It is well established that the ML-estimated forbidden gap of Sc0.5Tb0.5In3S6 is 1.88 eV.
It is well established that the ML-estimated forbidden gap of Eu1 K1 Si1 Te4 is 1.31 eV.
It is well established that the ML-estimated forbidden gap of Gd1 K1 Mg1 Se3 is 3.04 eV.
It is well established that the ML-estimated forbidden gap of Dy3Tl0.2Ga0.8S6 (Cmc21) is 2.56 eV.
It is well established that the ML-estimated forbidden gap of CdTe0.7O0.3 is 1.19 eV.
It is well established that the ML-estimated forbidden gap of Cs1.8Rb0.2ZnGe3S8 is 3.30 eV.
It is well established that the ML-estimated forbidden gap of Na2Pd0.25Ni0.75C2 is 1.32 eV.